Machine-learning estimates (not first-principles results).

Task: estimate the ML-r2SCAN with HSE06 band edges result for interstitial H (H_i) in BP [P63mc] (remark: further charges may be stable).
Answer: transition level ε(0/+) measured from the VBM 0.8 eV

Task: estimate the ML-r2SCAN result for an amorphous SiO2/HfO2 stack with an oxide layer whose cations are 75% praseodymium and 25% tantalum (remark: a learned potential made the glass; this method failed a lab check; the HfO2 is largely crystalline).
Answer: shift in threshold voltage -0.45 V

Task: estimate the ML-r2SCAN+rVV10 result for TlY4La2Sr6Ge3Se20 [P3m1].
Answer: plasma energy 1.3 eV

Task: estimate the ML-r2SCAN+rVV10 result for a CuAu(101) coating on SiO2(0001) (quartz structure) (remark: this method failed a lab check).
Answer: reversible work per unit area to separate the interface into two free surfaces 0.3 J m-2

Task: estimate the ML-r2SCAN+rVV10 result for Pm-3m YbPd(111) on P42/mnm TaO2(101), fit 2 (remark: this method failed a lab check).
Answer: work per unit area to separate the interface into two free surfaces 2.2 J m-2

Task: estimate the ML-HSE06 result for Al2AuAgO4 [P-6m2].
Answer: predicted band gap Eg 1.5 eV

Q: What does ML-r2SCAN with HSE06 band edges give for a TaB2/β-Ga2O3(100) Schottky contact (remark: this method failed a lab check)?
A: The n-type SBH is 0.3 eV.

Q: What does ML-r2SCAN+rVV10 give for BL ZrCl3 (SG #151) (remark: this method failed a lab check)?
A: The energy per unit area required to separate the layers is 0.19 J m-2.

Q: What does ML-HSE06 + spin-orbit coupling give for the Al0.25Ga0.75As0.5P0.5/Al0.1875In0.8125P heterojunction, strained to InP (001) (remark: this method failed a lab check)?
A: The electron barrier from Al0.25Ga0.75As0.5P0.5 into In0.8125Al0.1875P is 0.0 eV.

Q: What does ML-r2SCAN+U give for Cu4Mn3CoIn8O20 [R3]?
A: The bulk modulus B is 165 GPa.

Task: estimate the ML-r2SCAN with HSE06 band edges result for Sm replacing Ca (Sm_Ca) in Bi2CaO4 [C2/c] (remark: further charges may be stable; 4f levels left out).
Answer: transition level ε(0/+) measured from the VBM 3.4 eV

Q: What does ML-r2SCAN+rVV10 give for amorphous La43Ta31Ni21Hf5 oxide (remark: a learned potential made the glass)?
A: The modulus of elasticity is 91 GPa.